Surrogate-model predictions

[estimated r2SCAN+rVV10] fcc Pt(100) on a tetragonal PaAs2(001) substrate: work of separation = 3.8 J m⁻²
[estimated r2SCAN+rVV10] Cu(111) in contact with MgSiN2(100) (remark: this method failed its lab check): work of separation = 1.8 J m⁻²
[estimated r2SCAN+rVV10] monoclinic Co2Al9(011) on an α-Ti3SiC2(0001) substrate: work of separation = 3.9 J m⁻²
[estimated r2SCAN+rVV10] P6/mmm TaB2(0001) on P63/mmc Ru(0001): work of separation = 6 J m⁻²